{"compound": "tetragonal LiGaPo2", "space_group": "#122", "method": "ML-r2SCAN, quasi-harmonic to first order", "mean linear thermal expansion at 300 K by r2SCAN [10⁻⁶/K]": 13.2}
{"compound": "tetragonal sodium lithium hydride (Na3LiH4)", "space_group": "#109", "method": "ML-DFT-r2SCAN", "mean electron effective mass [m_e]": 0.63}
{"compound": "monoclinic Pr(SeO4)Br", "space_group": "#14", "system": "(11-2) facet, from the bulk band edges", "method": "ML-DFT-r2SCAN", "remark": "4f levels left out", "ionization energy [eV]": 7.62}
{"compound": "As46Sb15Te39 glass", "method": "ML-r2SCAN with HSE06's shift", "remark": "a learned potential made the glass; this method failed a lab check", "estimated Tauc gap [eV]": 0.60}
{"compound": "Zn0.54Si0.46OxNy glass (N/(N+O) = 0.5)", "method": "ML-r2SCAN+rVV10", "remark": "a learned potential made the glass", "formation energy [eV/atom]": -1.49}
{"compound": "monoclinic InMo2Se7F", "space_group": "#13", "method": "ML-DFT-r2SCAN", "remark": "without LO-TO splitting", "highest zone-center phonon frequency [cm-1]": 414}
{"compound": "orthorhombic Rb2CdOF2", "space_group": "#71", "method": "ML-DFT-r2SCAN", "mean electron effective mass [m_e]": 0.46}
{"compound": "La0.69P0.17Si0.14O1.74 glass", "method": "ML-DFT-r2SCAN", "remark": "a learned potential made the glass", "static dielectric constant": 18.3}
{"compound": "Mg3ZnSiO9", "space_group": "Pnma", "method": "ML-r2SCAN+U", "bulk modulus [GPa]": 127}
{"compound": "amorphous Ge9Al9S82", "method": "ML-r2SCAN+D3", "remark": "a learned potential made the glass", "estimated gap without tail states [eV]": 2.15}
{"compound": "hexagonal RaAl(BO3)F2", "space_group": "#190", "system": "neutral B vacancy defect (Vac(B)), B-rich", "method": "ML-DFT-r2SCAN", "formation energy [eV]": 10.72}
{"compound": "Fm-3m ThSe(100) on C2/m MnPS3(001)", "method": "ML-r2SCAN+rVV10 with HSE06 band edges", "remark": "this method failed a lab check", "electron barrier [eV]": 0.78}
{"compound": "Zr3Ti/HfO2 gate stack, interfacial oxygen 7 nm⁻²", "method": "ML-DFT-r2SCAN", "remark": "a learned potential made the glass", "unrelaxed work of separation [J/m²]": 3.28}
{"compound": "tetragonal intermetallic Pd12NiRh3", "space_group": "#123", "method": "ML-DFT-r2SCAN", "formation energy [eV/atom]": 0.04}
{"compound": "Si0.55B0.32Zr0.08La0.05OxNy glass (N/(N+O) = 0.16)", "method": "ML-r2SCAN+rVV10", "remark": "a learned potential made the glass", "Young's modulus [GPa]": 70}
{"compound": "orthorhombic Tl5AsO5", "space_group": "#36", "method": "ML-DFT-r2SCAN", "hole mass [m_e]": 2.31}
{"compound": "monoclinic Ag2CdMn(AsO4)2", "space_group": "#12", "method": "ML-r2SCAN+U", "bulk modulus [GPa]": 103}
{"compound": "orthorhombic Hf4CN", "space_group": "#65", "method": "ML-DFT-PBEsol", "phonon-limited resistivity at 300 K [μΩ cm]": 27.3}
{"compound": "triclinic Sc2Mn4Al3V5Ga4", "space_group": "#1", "method": "ML-DFT-r2SCAN", "bulk modulus [GPa]": 91}
{"compound": "orthorhombic C3H2F3N", "space_group": "#19", "system": "(111) facet", "method": "ML-r2SCAN+rVV10", "ionization energy [eV]": 7.44}
{"compound": "monoclinic copper vanadium oxide (CuV5O12)", "space_group": "#5", "system": "(021) facet", "method": "ML-r2SCAN+U+rVV10", "ionization energy [eV]": 6.50}
{"compound": "Hf2CO2", "space_group": "P21/m", "system": "(10-1) surface", "method": "ML-RPBE", "adsorption energy of N by RPBE [eV]": 0.00}
{"compound": "Ru2Si (001) on an AlInAs2 (001) [zincblende (100)] substrate", "method": "ML-r2SCAN+rVV10 with HSE06 band edges", "remark": "this method failed a lab check", "electron barrier [eV]": 0.65}
{"compound": "As (01-12)/1L-PtTe2 contact", "method": "ML-r2SCAN+rVV10 with HSE06 band edges", "remark": "this method failed a lab check", "electron barrier [eV]": 0.56}
{"compound": "rhombohedral CdInPS", "space_group": "#160", "system": "Mg substitutional on Cd (Mg(Cd)), in the growth that favours it most", "method": "ML-r2SCAN+rVV10 with HSE06 band edges", "remark": "further charges may be stable", "formation energy with Fermi level in mid gap [eV]": 0.37}
{"compound": "Ba2B6P", "space_group": "C2/m", "method": "ML-DFT-r2SCAN", "plasma frequency [eV]": 2.41}
{"compound": "VPd2In", "space_group": "P4/mmm", "system": "neutral V vacancy, V-rich", "method": "ML-DFT-r2SCAN", "formation energy [eV]": 1.37}
{"compound": "Eu3Dy2Si3", "space_group": "I422", "system": "(110) surface", "method": "ML-DFT-r2SCAN", "work function [eV]": 2.59}
{"compound": "RbLaS2 (10-14) deposited on HfGe2 (010)", "method": "ML-r2SCAN+rVV10", "remark": "this method failed a lab check", "work of separation [J/m²]": 1.08}
{"compound": "Au (100) on a CdSiAs2 (110) substrate", "method": "ML-r2SCAN+rVV10 with HSE06 band edges", "remark": "this method failed a lab check", "electron barrier [eV]": 0.77}
{"compound": "tetragonal Mg15BeSi16As32", "space_group": "#81", "system": "(112) facet", "method": "ML-DFT-r2SCAN", "surface energy [J/m2]": 0.80}
{"compound": "rhombohedral Ag3TaSe3S", "space_group": "#160", "system": "Li substitutional on Se (Li(Se))", "method": "ML-DD-RSH-CAM", "remark": "further charges may be stable", "transition level above valence band (0/-1) [eV]": 2.31}